## ScB₂ on top of Si(110), with interfacial Zn
ML-r2SCAN with HSE06 band edges results
remark: this method failed a lab check
electron Schottky barrier: 0.49 eV

## a-SiO₂/a-HfO₂ interface with Po–Te oxide interlayer (cation ratio 75:25)
ML-r2SCAN meta-GGA results
remark: a learned potential made the glass; this method failed a lab check; the HfO2 is largely crystalline
ΔV_T: -0.891 V

## PbZr₀.₇₅Sn₀.₂₅O₃/Ba₀.₅Sr₀.₅Zr₀.₇₅Sn₀.₂₅O₃ on Ba₀.₅Pb₀.₅TiO₃(001)
an ML model of a dielectric-dependent hybrid with spin–orbit coupling results
remark: this method failed a lab check
CBO (Ba₀.₅Sr₀.₅Zr₀.₇₅Sn₀.₂₅O₃ relative to PbZr₀.₇₅Sn₀.₂₅O₃): 1.68 eV

## tetragonal In (indium) in I4/mmm, S in dilute solid solution
ML-r2SCAN meta-GGA results
solution enthalpy referenced to the pure solute element: 0.11 eV